At the ML-hybrid DFT (HSE06) level, O_i in ordered SrSi0.75Ge0.25O3 (space group P-1, No. 2) (remark: further charges may be stable) shows a transition level above valence band (+1/0) of 1.0 eV.
According to ML-hybrid DFT (HSE06), As vacancy in K2Li4AsP (space group Pmm2) (remark: further charges may be stable) has a transition level above valence band (+1/0) of 1.6 eV.
According to ML-DD-RSH-CAM, N_Ge in Ge5Se11 (space group P1, No. 1) (remark: further charges may be stable) has a transition level above valence band (+1/0) of 1.0 eV.
At the ML-r²SCAN with HSE06 band edges level, In_As in InAs (indium monoarsenide) (space group F-43m, No. 216) (remark: further charges may be stable) shows a transition level above valence band (+1/0) of 0.3 eV.